Properties predicted by machine learning for materials that may not exist.

We ran ML-r2SCAN with spin–orbit coupling on C3H4N3OKS3 [P-1, No. 2] and found that its spin-splitting coefficient αCB is 0.0000 eV Å.
We ran ML-r2SCAN on H8K3Ta [C2/c, No. 15] and found that its density of states effective mass for electrons is 2.50 mₑ.
We ran ML-r2SCAN on Rh3Sc2Si3Zr [Amm2, No. 38] and found that its Debye temperature is 484 K.
We ran ML-r2SCAN on Au8Cu4LaSn3 [Aem2, No. 39] and found that its interband imaginary permittivity ε″ at 1.5 eV is 30.3.
When Ga2N5SbZn2 [Fddd, No. 70] (temp. 300 K) is calculated with ML-r2SCAN, the coherence contribution to lattice thermal conductivity in percent is 2.1.
When Ca5Ti14Zn12Mo14Rh2 [P4/mmm] is calculated with ML-r2SCAN, the ratio of absorption cross-section to particle volume for a small sphere suspended in water at wavelengths of 400 to 700 nm is 12.4 μm²/μm³.
When Ge13PSi18 [Pm, No. 6] is calculated with ML-r2SCAN, the Young's modulus is 129 GPa.
When BCo2PaY2 [P6_3/mmc, No. 194] is calculated with ML-r2SCAN, the intensity reflection coefficient at 450 nm is 54.3 %.
We ran ML-r2SCAN on Au2Ga3Rh [P-4m2] and found that its minimum unscreened plasma energy over polarizations is 5.57 eV.
We ran ML-r2SCAN on S2TlY [R-3m, No. 166] and found that its B/G ratio is 1.74.
We ran ML-HSE06 with spin–orbit coupling on GaSb0.3125As0.6875/Al0.625Ga0.375As0.4375Sb0.5625 (substrate: AlAs0.875P0.125(001)) and found that its estimated bandgap of Al0.625Ga0.375As0.4375Sb0.5625 is 1.03 eV.
We ran ML-r2SCAN on CaIr9Zr2 [R-3m, No. 166] and found that its interband imaginary permittivity ε″ at 2 eV is 33.2.
We ran ML-r2SCAN on the (11-2) surface of RaSn(AsO4)2 [C2/m] and found that its estimated Eg(surface) is 2.99 eV.
We ran ML-r2SCAN on Fe2Te4Y3 [P-1, No. 2] and found that its total magnetic moment per atom is 0.001 μ_B/atom.
We ran ML-r2SCAN with spin–orbit coupling on Bi2Ga4O15Sr6 [P2_1/c, No. 14] and found that its energy separation of the spin-split valence bands is 0.00 meV.
We ran ML-r2SCAN+rVV10 on Mg(0001) on CaMoO4(001) (scheelite structure) and found that its film–substrate separation is 1.63 Å.
When Lu2AsTe [R-3m] is calculated with ML-r2SCAN+rVV10, the Young's modulus is 129 GPa.
We ran ML-r2SCAN+rVV10 shifted to the HSE06 gap on Ac3Fr5Ho2Po10 [Fmm2, No. 42] and found that its birefringence in the long-wavelength limit is 0.070.
We ran ML-r2SCAN on Ca2TiGeN4 [Pmn21] and found that its below-bandgap Fresnel reflectance is 0.161.
We ran ML-r2SCAN shifted to the HSE06 gap on AlC2KO6 [R-3, No. 148] and found that its lowest photon energy with direct absorption coefficient α_dir ≥ 1 μm⁻¹ is 7.48 eV.
When MgS2Se4Sr2W [R-3, No. 148] is calculated with ML-r2SCAN, the effective mass of conduction electrons within the a–b plane is 0.49 mₑ.
When GePt9Zn2 [P4/mmm, No. 123] is calculated with ML-r2SCAN, the bandwidth of hyperbolic dispersion is 0.000 eV.
When As9CsRb2 [P1, No. 1] is calculated with ML-r2SCAN shifted to the HSE06 gap, the RI at 589 nm (along c) is 3.11.
When Bi4Cl4CsF13Ir [P-1, No. 2] (temp. 300 K) is calculated with ML-r2SCAN, the κL is 0.78 W/m-K.
When Sc6Ti7Al13Sb2Ir [P-62m] is calculated with ML-r2SCAN, the minimum plasma energy ħω_p is 1.68 eV.
We ran ML-r2SCAN+rVV10 on amorphous B64Sr36 oxide (remark: a learned potential made the glass) and found that its average cation CN is 4.75.
We ran ML-r2SCAN+rVV10 on AsP3Sr6 [P2_1/c, No. 14] and found that its C13 is 24 GPa.
When Ra3La3Cu8Mo2O19 [P3m1] is calculated with ML-r2SCAN, the Fermi-level density of states is 0.095 per eV per atom.
We ran ML-r2SCAN+U shifted to the HSE06 gap on Mn3ZrSb2(PO4)6 [P-1] and found that its ideal solar cell efficiency for a 0.5 μm thick absorber with direct absorption only is 0.8 %.
We ran ML-r2SCAN on RhMnMg [P4/nmm] and found that its ratio of absorption cross-section to particle volume for a small sphere suspended in water at wavelengths of 400 to 700 nm is 15.5 μm²/μm³.
When Au(001) on Ta2C(01−11) (anti-CdI2 structure) is calculated with ML-r2SCAN+rVV10, the film–substrate separation is 2.07 Å.
When Sr6N3H2I [P-3m1] is calculated with ML-r2SCAN shifted to the HSE06 gap, the lowest photon energy with direct absorption coefficient α_dir ≥ 1 μm⁻¹ is 2.90 eV.